Estimated by a model fitted to DFT

ML-predicted r2SCAN gives Co_i [+1] in rhombohedral LaAlO3 a kinetic barrier to long-range diffusion of 2.19 eV.

estimated r2SCAN predicts that diffusing Ag interstitials in the +2 charge state in SiO2 (P3221) (α-quartz) has a migration enthalpy of 0.16 eV.

ML-predicted r2SCAN predicts that Ta_i with charge +1 in AlN (P63mc) (wurtzite) has a migration energy of 1.83 eV.

surrogate r2SCAN predicts that Re interstitial in charge state 0 in wurtzite ZnO has a rate-limiting migration barrier of 1.06 eV.